ML-r2SCAN and HSE06 predicts that Cs3VO3(O2) (No. 146) has a static dielectric constant of 7.7.

an ML model of a learned potential gives amorphous Ge31Si19As20Se30 a density of 4.23 g/cm³.

ML-DD-RSH-CAM predicts that Nb_i in magnesium metaniobate (No. 136) (remark: further charges may be stable) has a transition level above valence band (+1/0) of 3.92 eV.

ML-r2SCANh gives NdBi3O6 (No. 146) a static dielectric constant of 35.0.

ML-r2SCAN and r2SCAN+rVV10 gives NaClO4·2H2O (No. 2) an electronic permittivity of 2.11.

ML-r2SCAN gives SrPd(PO4)2 (C2/m) a shear modulus of 47.1 GPa.

an ML model of a dielectric-dependent hybrid+SOC gives the β-Ga2O3–β-Al1.25In0.5Ga0.25O3 heterointerface, strained to β-AlIn0.25Ga0.75O3 (001) (remark: this method failed a lab check) an electron barrier from the first layer into the second of 0.42 eV.

ML-r2SCAN gives Na2ScF5 (Cmcm) (remark: without LO-TO splitting) a highest zone-center phonon frequency of 561 cm⁻¹.

ML-r2SCAN predicts that Rb5SbO5 (C2) has a hole mass of 11.1 m_e.

ML-r2SCAN gives the (010) face of LaGaC3O9 (No. 9) a surface energy of 0.72 J/m².

an ML model of the study of a defect (r2SCAN, against HSE06's band edges, with one trapped carrier's self-interaction removed) gives Pb_Bi in TiAl2SiBi2O10 (No. 2) (remark: further charges may be stable) a defect's formation energy in mid-gap, under the growth that favours it of 0.27 eV.

ML-r2SCAN+rVV10 with HSE06 band edges gives Cmcm ZrTe5(021) on C2 BaTi2O5(10-1) (remark: this method failed a lab check) an electron barrier of 0.68 eV.